crystal	space group	functional	energy of formation [eV per atom]
BiMgTiO5	P2_1/c, no. 14	ML-r²SCAN+rVV10	-2.38
Ra2ScSbO6	R-3, no. 148	ML-r2SCAN	-2.86
LiYCu2Sb2	P-3m1	ML-r²SCAN+rVV10	-0.64
MnCo3Sb12	R-3, no. 148	ML-r2SCAN	-0.12
La6ScCu9Pt2	P6_3/mmc, no. 194	ML-r2SCAN	-0.37
Mn5Rh6Sn	Immm, no. 71	ML-r2SCAN	-0.51
Rb2Ti(SO4)2·6H2O	P2_1/c, no. 14	ML-r²SCAN+U	-1.57
ZrAgAl2	P4/mmm	ML-r²SCAN+rVV10	-0.40
SrMgPt	P-62m, no. 189	ML-r2SCAN	-0.76
BaGaO(BO3)	Pccn, no. 56	ML-r2SCAN	-2.66
Ba2CuAg	Pmc2_1, no. 26	ML-r2SCAN	-0.10
K3Ag2	C2/c, no. 15	ML-r2SCAN	0.06
Ac6CaTe5	P-3m1, no. 164	ML-rev-vdW-DF2	-1.35
Sc5Co4In	P4/mmm	ML-r2SCAN	-0.35
Rb2NaLiCl4	C2/c, no. 15	ML-r²SCAN+rVV10	-2.18
NaTlIrBr5	P-1, no. 2	ML-r²SCAN+rVV10	-0.83
TmAgS2	I4_1md, no. 109	ML-r2SCAN	-1.55
CuInGaO4	Imm2, no. 44	ML-r2SCAN	-1.57
SrRu2	Fd-3m, no. 227	ML-r2SCAN	0.25
HfCuGa	P6_3/mmc, no. 194	ML-r²SCAN+rVV10	-0.42
Sm2MgTiO6	P21/c	ML-r²SCAN+U	-3.61
MnAuZn2	P4/mmm, no. 123	ML-r2SCAN	-0.21
IrPd3	Pm-3m, no. 221	ML-r2SCAN	0.14
Ba4RhO	P2/m, no. 10	ML-r²SCAN+rVV10	-0.99